Machine-learning estimates, not calculations

formula; case; method; remark; result
zinc-blende InP; complex of an arsenic atom occupying an indium site and substitutional carbon on the indium sublattice; surrogate HSE06; shallow levels aren't counted; thermodynamic charge transition level (+3/+2) from the valence band 0.32 eV
Hf0.5Zr0.5O2 in hafnia's polar orthorhombic form, with Hf and Zr in alternate (001) planes; Al on Zr's site next to Lu on Hf's site; ML-predicted HSE06; -; binding energy (positive if they attract) (Al_Zr(+1) + Lu_Hf(0) → Al_Zr–Lu_Hf(+1)) 1.21 eV
α-quartz SiO2; Lu on Si's site next to O on Si's site; estimated HSE06; -; defect-pair binding energy for Lu_Si(-1) + O_Si(0) → Lu_Si–O_Si(-1) 1.64 eV
rhombohedral LiTaO3; Pt atom at an interstitial site, q = +2; ML-estimated r2SCAN; -; activation energy for migration 1.95 eV